Estimated by a model fitted to DFT

ML-estimated HSE06 hybrid DFT gives a Te-on-O substitution adjacent to a Nb-on-Hf substitution (Te(O)–Nb(Hf)) in monoclinic hafnium oxide (remark: shallow levels aren't counted) an ε(0/+) − Ev of 3.69 eV.